Estimated by a model fitted to DFT

Im-3m W(110) on Im-3m V(111) / ML-estimated r2SCAN+rVV10 / work per unit area to separate the interface into two free surfaces 5.74 J/m^2
Ga(111)/Pt(111) interface / ML-estimated r2SCAN+rVV10 / work per unit area to separate the interface into two free surfaces 3.75 J/m^2
PrMg(110)/Os(10-11) interface / ML-estimated r2SCAN+rVV10 / work per unit area to separate the interface into two free surfaces 3.82 J/m^2
Ti3InN(110)/Nb(111) interface / ML-estimated r2SCAN+rVV10 / work per unit area to separate the interface into two free surfaces 4.62 J/m^2
MnPd(001)/WS2(0001) interface / ML-estimated r2SCAN+rVV10 (remark: this method failed a lab check: work of separation) / work per unit area to separate the interface into two free surfaces 1.11 J/m^2
TaSi2(10-11)/Ru(0001) interface / ML-estimated r2SCAN+rVV10 / work per unit area to separate the interface into two free surfaces 4.57 J/m^2
SrUO4(01-12)/NaYS2(0001) interface / ML-estimated r2SCAN+rVV10 / work per unit area to separate the interface into two free surfaces 0.71 J/m^2
Ru(10-10)/RbHoS2(0001) interface / ML-estimated r2SCAN+rVV10 (remark: this method failed a lab check: work of separation) / work per unit area to separate the interface into two free surfaces 0.47 J/m^2
P4/mmm CuAu(001) on Fm-3m Cu(110) / ML-estimated r2SCAN+rVV10 / work per unit area to separate the interface into two free surfaces 3.69 J/m^2
Y2BiO2(103)/ScSi(010) interface / ML-estimated r2SCAN+rVV10 / work per unit area to separate the interface into two free surfaces 1.42 J/m^2
Ti5Se4(110)/VNi3(001) interface / ML-estimated r2SCAN+rVV10 / work per unit area to separate the interface into two free surfaces 2.24 J/m^2
Zr2Si(001)/ScAlN2(010) [wurtzite (10-10)] interface / ML-estimated r2SCAN+rVV10 (remark: this method failed a lab check: work of separation) / work per unit area to separate the interface into two free surfaces 2.24 J/m^2